Predictions of a model fitted to DFT for known or invented materials (not simulated directly)

With ML-RPBE, we obtain for cubic Sc<sub>7</sub>SnSb<sub>4</sub>Se<sub>4</sub>(100) surface in F-43m an energy of hydrogen adsorption with the revised Perdew–Burke–Ernzerhof (RPBE) functional of 0.3 eV.
Calculations on orthorhombic palladium antimonide(110) surface in Cmc2<sub>1</sub> with ML-DFT (r2SCAN) yield a H adsorption energy (r2SCAN) of 0.0 eV.
Calculations on ErSn2In(1 1 0) surface in Fm-3m, no. 225 with an ML model of the study of adsorption in HSE06 (starting from r²SCAN's structures) yield an energy of adsorption of OH from the Heyd–Scuseria–Ernzerhof (HSE06) functional of -1.2 eV.
With ML-RPBE, we obtain for orthorhombic Ni<sub>11</sub>Ga<sub>8</sub>(101) surface in Pnma an energy of sulfur adsorption with the revised Perdew–Burke–Ernzerhof (RPBE) functional of -1.6 eV.
Calculations on orthorhombic BaGeN<sub>2</sub>(010) surface in Cmce with ML-DFT (r2SCAN) yield a DFT-r2SCAN N<sub>2</sub> adsorption energy of 1.6 eV.
With an ML model of the study of adsorption in HSE06+D4 (starting from r²SCAN's structures), we obtain for trigonal LiTh<sub>2</sub>S<sub>3</sub>(0001) surface in P-3m1 an energy of adsorption of hydrogen from D4-corrected HSE06 of 0.1 eV.
With an ML model of the study of adsorption in HSE06+D4 (starting from r²SCAN's structures), we obtain for triclinic Al<sub>7</sub>InGa<sub>2</sub>P<sub>10</sub>(-211) surface in P-1 a CO adsorption energy (HSE06+D4) of -0.7 eV.
With ML-RPBE, we obtain for the (011) surface of CsCaDySe3 in P21/c an energy of nitrogen adsorption with the revised Perdew–Burke–Ernzerhof (RPBE) functional of 1.9 eV.
With an ML model of the study of adsorption in HSE06 (starting from r²SCAN+rVV10's structures), we obtain for tetragonal IrCo<sub>5</sub>Ga<sub>4</sub>(110) surface in P4/mmm a HSE06 adsorption energy of O of 0.1 eV.
Calculations on monoclinic CaGeN<sub>2</sub>(100) surface in P2<sub>1</sub>/c with ML-DFT (r2SCAN) yield a H adsorption energy (r2SCAN) of 0.2 eV.
Calculations on the (100) surface of Hf32C31 in P-1 with ML-DFT (r2SCAN) yield a F adsorption energy (r2SCAN) of -1.7 eV.
With ML-BEEF-vdW, on RPBE's structures, we obtain for the (011) surface of ZrCuMn5 in Pnma a H adsorption energy (BEEF-vdW) of -0.7 eV.
With ML-DFT (r2SCAN), we obtain for hexagonal Be<sub>3</sub>Nb<sub>2</sub>N<sub>4</sub>(10-11) surface in P-6m2 a DFT-r2SCAN H<sub>2</sub>O adsorption energy of -1.4 eV.
Calculations on the (111) surface of Mg4As2O in Fd-3m with ML-DFT (r2SCAN) yield a DFT-r2SCAN NH<sub>3</sub> adsorption energy of -1.1 eV.
With ML-RPBE, we obtain for cubic RuGe(110) surface in Pm-3m an energy of nitrogen adsorption with the revised Perdew–Burke–Ernzerhof (RPBE) functional of 0.8 eV.
Calculations on trigonal MoCr<sub>5</sub>(0001) surface in P-3m1 with ML-RPBE yield an energy of hydrogen adsorption with the revised Perdew–Burke–Ernzerhof (RPBE) functional of -0.6 eV.